Machine-learning estimates for possibly hypothetical materials (not first-principles results):

the hexagonal Co(10-11)/RbDyO2(10-14) interface was studied in ML-r²SCAN+rVV10 (remark: this method failed a lab check), where its ideal work of separation (W_sep) equals 1.11 J/m2.

Within ML-r²SCAN+rVV10, P4/nmm ZrSiSe(001) on I4/mmm TiAl3(001) (remark: this method failed a lab check) is found to have an ideal work of separation (W_sep) of 1.49 J/m2.

the tetragonal Ge(100)/TaO2(100) interface was studied in ML-r²SCAN+rVV10 (remark: this method failed a lab check), where its ideal work of separation (W_sep) equals 0.91 J/m2.

Within ML-r²SCAN+rVV10, the rhombohedral CuAlO2(01-12)/YbPd(110) interface (remark: this method failed a lab check) is found to have an ideal work of separation (W_sep) of 1.53 J/m2.

P4/mmm NbRu(101) on P4mm BaTiO3(110) was studied in ML-r²SCAN+rVV10 (remark: this method failed a lab check), where its ideal work of separation (W_sep) equals 2.21 J/m2.

Within ML-r²SCAN+rVV10, Fm-3m Mg2Sn(111) on Fm-3m PbSe(111) (remark: this method failed a lab check) is found to have an ideal work of separation (W_sep) of 0.84 J/m2.

Within ML-r²SCAN+rVV10, the ZnGeP2(110)/Ca3SiO(110) interface (remark: this method failed a lab check) is found to have an ideal work of separation (W_sep) of 1.59 J/m2.

Within ML-r²SCAN+rVV10, the Ni3Se2(10-11)/Au(111) interface, coincidence cell 3 (remark: this method failed a lab check) is found to have an ideal work of separation (W_sep) of 1.33 J/m2.

the CdBr2(0001)/cubic ZrO2(111) interface was studied in ML-r²SCAN+rVV10 (remark: this method failed a lab check), where its ideal work of separation (W_sep) equals 0.28 J/m2.

the Ba2CaWO6(101)/YN(100) interface was studied in ML-r²SCAN+rVV10 (remark: this method failed a lab check), where its ideal work of separation (W_sep) equals 1.05 J/m2.

Within ML-r²SCAN+rVV10, F-43m YNiSb(110) on Pnma MgB4(100) (remark: this method failed a lab check) is found to have an ideal work of separation (W_sep) of 1.83 J/m2.

Within ML-r²SCAN+rVV10, the PtGe2(010)/Ta6S(001) interface (remark: this method failed a lab check) is found to have an ideal work of separation (W_sep) of 3.74 J/m2.